Machine-learning estimates, not calculations

ML-HSE06 run on bixbyite In2O3, Mn at a site normally held by In next to a vacancy left by a missing O atom finished: binding energy (positive if they attract) (between neutral defects) = 0.29 eV
ML-estimated HSE06 run on HfO2 (Pca21), nearest-neighbor pair of P substituting for Hf and Cd at a Hf site (remark: shallow levels aren't counted) finished: transition level below conduction band (-1/-3) = 1.55 eV
ML-predicted HSE06 run on rhombohedral LaAlO3, N interstitial beside a Ge atom occupying an Al site finished: neutral complex dissociation energy = 2.6 eV
estimated HSE06 run on wurtzite GaN, Re on Ga's site next to a vacancy of N finished: reaction energy gain for Re_Ga(-1) + v_N(0) → Re_Ga–v_N(-1) = 2.34 eV
surrogate HSE06 run on zinc-blende GaP (F-43m), substitutional In on the Ga site adjacent to Sc occupying one Ga site finished: association energy for In_Ga(0) + Sc_Ga(0) → In_Ga–Sc_Ga(0) = 0.01 eV
ML-predicted HSE06 run on 4H-SiC, first-neighbour pair formed by the Na interstitial and substitutional Sc on the Si site (remark: shallow levels aren't counted) finished: +1/0 level, VBM-referenced = 0.13 eV
ML-estimated HSE06 run on cubic ZnTe, C at a site normally held by Zn directly beside the Ni interstitial (remark: shallow levels aren't counted) finished: thermodynamic +2/0 level above the valence band = 0.65 eV
estimated HSE06 run on B4 ZnO, Cd on Zn's site next to a vacancy of O (remark: shallow levels aren't counted) finished: +2/0 level relative to the VBM = 1.5 eV